Q: What does ML-r2SCAN give for Ti₃MnPd₂In₃ [P6̄2m]?
A: The interband part of Im ε(ω) at a photon energy of 1 eV is 33.5.

Q: What does ML-r2SCAN+rVV10 give for Hg₃VF₆ [P3̄1m]?
A: The interband part of Im ε(ω) at a photon energy of 1 eV is 0.63.

Q: What does ML-r2SCAN give for Nb₃GaAu [I4mm]?
A: The interband part of Im ε(ω) at a photon energy of 1 eV is 39.8.

Task: estimate the ML-r2SCAN result for Ta₅Ni₄Sb₄ [I4/m].
Answer: interband part of Im ε(ω) at a photon energy of 1 eV 33.1

Q: What does ML-r2SCAN give for V₄Co [C2/m]?
A: The interband part of Im ε(ω) at a photon energy of 1 eV is 59.

Task: estimate the ML-r2SCAN result for Ba₉La₃Ni₃Ag₄Rh₉ [Fmm2].
Answer: interband part of Im ε(ω) at a photon energy of 1 eV 25.0

Task: estimate the ML-r2SCAN result for Sc₅IrBi₂ [Pnma].
Answer: interband part of Im ε(ω) at a photon energy of 1 eV 26.4

Task: estimate the ML-r2SCAN result for Y₁₂Ru₅Sr [Immm].
Answer: interband part of Im ε(ω) at a photon energy of 1 eV 33.8

Task: estimate the ML-r2SCAN result for BaSrGaAl [Amm2].
Answer: interband part of Im ε(ω) at a photon energy of 1 eV 17.3

Q: What does ML-r2SCAN give for La₂InAg₂SnPd₂ [R3̄m]?
A: The interband part of Im ε(ω) at a photon energy of 1 eV is 30.8.

Q: What does ML-r2SCAN give for Ta10Zn8SbAs7 [Cmm2]?
A: The interband part of Im ε(ω) at a photon energy of 1 eV is 31.1.

Task: estimate the ML-r2SCAN result for Nb₃Mo₂Rh [P4/mmm].
Answer: interband part of Im ε(ω) at a photon energy of 1 eV 63

Q: What does ML-r2SCAN give for Sm₂AlGaNiPt [Pnma]?
A: The interband part of Im ε(ω) at a photon energy of 1 eV is 34.7.

Task: estimate the ML-r2SCAN result for Hf₄InP [I422].
Answer: interband part of Im ε(ω) at a photon energy of 1 eV 31.2

Q: What does ML-r2SCAN give for BaNiAs₂ [Fmm2]?
A: The interband part of Im ε(ω) at a photon energy of 1 eV is 15.1.

Q: What does ML-r2SCAN give for Hf₁₀Sc₅Al₆Zn₃Pd₁₂ [C2]?
A: The interband part of Im ε(ω) at a photon energy of 1 eV is 33.8.